non-crystalline germanium-arsenic-selenium (39 at.% Ge, 22 at.% As and 39 at.% Se) / ML-r2SCAN with HSE06's shift (remark: a learned potential made the glass; this method failed a lab check) / predicted Tauc band gap: 0.87 eV
amorphous Ta70Ti24Nb6 oxide / ML-r2SCAN with HSE06's shift (remark: a learned potential made the glass; this method failed a lab check) / predicted Tauc band gap: 4.36 eV
non-crystalline Al32.3Bi3.9Si3.1O60.6 / ML-r2SCAN with HSE06's shift (remark: a learned potential made the glass; this method failed a lab check) / predicted Tauc band gap: 4.78 eV
non-crystalline Ga26.4Ta9.7O63.9 / ML-r2SCAN with HSE06's shift (remark: a learned potential made the glass; this method failed a lab check) / predicted Tauc band gap: 4.56 eV
non-crystalline barium-antimony-tellurium (34 at.% Ba, 10 at.% Sb and 56 at.% Te) / ML-r2SCAN with HSE06's shift (remark: a learned potential made the glass; this method failed a lab check) / predicted Tauc band gap: 1.57 eV
non-crystalline hafnium-tellurium-selenium (37 at.% Hf, 5 at.% Te and 58 at.% Se) / ML-r2SCAN with HSE06's shift (remark: a learned potential made the glass; this method failed a lab check) / predicted Tauc band gap: 2.26 eV
non-crystalline silicon-antimony-tellurium (6 at.% Si, 36 at.% Sb and 58 at.% Te) / ML-r2SCAN with HSE06's shift (remark: a learned potential made the glass; this method failed a lab check) / predicted Tauc band gap: 0.77 eV
non-crystalline Hf23.5Al10.7Ba7O35.8N22.9 / ML-r2SCAN with HSE06's shift (remark: a learned potential made the glass; this method failed a lab check) / predicted Tauc band gap: 3.59 eV
amorphous Te80Pb20 oxide / ML-r2SCAN with HSE06's shift (remark: a learned potential made the glass; this method failed a lab check) / predicted Tauc band gap: 3.57 eV
non-crystalline Zr23.6La8.5Bi3.2O64.7 / ML-r2SCAN with HSE06's shift (remark: a learned potential made the glass; this method failed a lab check) / predicted Tauc band gap: 4.49 eV
non-crystalline La18.4Si15.5P2.2O64 / ML-r2SCAN with HSE06's shift (remark: a learned potential made the glass; this method failed a lab check) / predicted Tauc band gap: 6.24 eV
non-crystalline ZrS4 / ML-r2SCAN with HSE06's shift (remark: a learned potential made the glass; this method failed a lab check) / predicted Tauc band gap: 2.14 eV
non-crystalline (Al0.53Lu0.47)2O3 / ML-r2SCAN with HSE06's shift (remark: a learned potential made the glass; this method failed a lab check) / predicted Tauc band gap: 5.46 eV
non-crystalline Si15.3Ti12Ba9.1O63.6 / ML-r2SCAN with HSE06's shift (remark: a learned potential made the glass; this method failed a lab check) / predicted Tauc band gap: 4.50 eV
non-crystalline Mg18.8Al17.9B7O56.2 / ML-r2SCAN with HSE06's shift (remark: a learned potential made the glass; this method failed a lab check) / predicted Tauc band gap: 5.21 eV
non-crystalline Hf18.8Zr16B4.3O30.4N30.4 / ML-r2SCAN with HSE06's shift (remark: a learned potential made the glass; this method failed a lab check) / predicted Tauc band gap: 3.15 eV
non-crystalline Al20.5Ba10.9Y8.4Zr2.1O58.2 / ML-r2SCAN with HSE06's shift (remark: a learned potential made the glass; this method failed a lab check) / predicted Tauc band gap: 5.39 eV
non-crystalline antimony-selenium-sulfur (42 at.% Sb, 43 at.% Se and 15 at.% S) / ML-r2SCAN with HSE06's shift (remark: a learned potential made the glass; this method failed a lab check) / predicted Tauc band gap: 1.41 eV
amorphous W71Zr16Si13 oxynitride with 44% N / ML-r2SCAN with HSE06's shift (remark: a learned potential made the glass; this method failed a lab check) / predicted Tauc band gap: 3.06 eV
non-crystalline Li31.5W8.3Ge6.5O53.7 / ML-r2SCAN with HSE06's shift (remark: a learned potential made the glass; this method failed a lab check) / predicted Tauc band gap: 4.55 eV
amorphous Al65Hf25Si5La5 oxide / ML-r2SCAN with HSE06's shift (remark: a learned potential made the glass; this method failed a lab check) / predicted Tauc band gap: 6.03 eV
amorphous Al58Zr40Sn2 oxide / ML-r2SCAN with HSE06's shift (remark: a learned potential made the glass; this method failed a lab check) / predicted Tauc band gap: 5.35 eV
non-crystalline Sc12.2Hf11.8Al10.8Sr10.4O27.4N27.4 / ML-r2SCAN with HSE06's shift (remark: a learned potential made the glass; this method failed a lab check) / predicted Tauc band gap: 3.43 eV
non-crystalline Al22.7Si16B3.4O31.3N26.6 / ML-r2SCAN with HSE06's shift (remark: a learned potential made the glass; this method failed a lab check) / predicted Tauc band gap: 4.99 eV